A fitted model's guesses for possibly hypothetical materials (not first-principles results).

Crystal & Symmetry & Case & Theory & Remark & Result \\
\hline
Ru (ruthenium metal) & P6₃/mmc & In as a dilute alloying solute & ML-r2SCAN & - & ΔH_sol (elemental solute reference) 1.22 eV \\
Si₀.₄₉Li₀.₃₃Sr₀.₁₈O₁.₃₂ glass & - & - & ML-r²SCAN with HSE06's shift & a learned potential made the glass; this method failed a lab check & predicted optical band gap (Tauc) 6.23 eV \\
TaPd2 on Si(111), with segregated Mg & - & - & ML-r²SCAN with HSE06 band edges & this method failed a lab check & n-type barrier height 0.56 eV \\
CoB₆ (cobalt boride) & R3̄m & (101̄1) facet & ML-r2SCAN & - & surface formation energy 1.91 J/m2 \\